Estimated by a model fitted to DFT

Task: estimate the ML-estimated r2SCAN result for interstitial N (N_i) diffusion in rutile GeO2 (3+ charge state).
Answer: migration barrier 1.16 eV

Task: estimate the surrogate r2SCAN result for Cl migration by the vacancy mechanism in AlN (P63mc) (wurtzite, on N's site, paired with a vacancy of N, charge +1).
Answer: migration barrier 4.91 eV